Estimated by a model fitted to DFT

[ML-HSE06] beta-silicon nitride in P6_3/m, phosphorus on the silicon site complexed with an interstitial chromium atom: binding energy (positive means attraction) for P_Si⁺¹ + Cr_i⁺² ⇌ (P_Si-Cr_i)⁺³ = -1.25 eV
[ML-predicted HSE06] baddeleyite (zirconium dioxide), chlorine on the oxygen site complexed with selenium on the oxygen site: binding energy (positive means attraction) for Cl_O⁺¹ + Se_O⁺² ⇌ (Cl_O-Se_O)⁺³ = 0.29 eV
[ML-HSE06] gallium arsenide (GaAs), nitrogen on the arsenic site complexed with tungsten on the gallium site: binding energy (positive means attraction) for neutral pair from neutral constituents = 0.54 eV
[surrogate HSE06] 4H-SiC in P63mc, O on Si's site next to interstitial Cl: binding energy (positive means attraction) for Fermi energy at mid-gap = 2.23 eV
[ML-HSE06] silicon (Si), substitutional aluminum complexed with an interstitial vanadium atom: binding energy (positive means attraction) for Al_Si⁻¹ + vanadium_i⁺² + h⁺ ⇌ (Al_Si-vanadium_i)⁺² = 1.19 eV
[ML-HSE06] aluminum nitride (AlN), manganese on the aluminum site complexed with a native aluminum interstitial: binding energy (positive means attraction) for Mn_Al⁻¹ + Al_i⁺¹ ⇌ (Mn_Al-Al_i)⁰ = 1.75 eV
[ML-predicted HSE06] 2H-molybdenum disulphide, germanium on the molybdenum site complexed with phosphorus on the sulfur site: binding energy (positive means attraction) for Ge_Mo⁰ + P_S⁻¹ ⇌ (Ge_Mo-P_S)⁻¹ = 0.39 eV
[ML-estimated HSE06] HfZrO4 in Pc, Ge on Hf's site next to Y on Zr's site, an ordered alloy: binding energy (positive means attraction) for Fermi level at the host's own trapped hole's level = 0.38 eV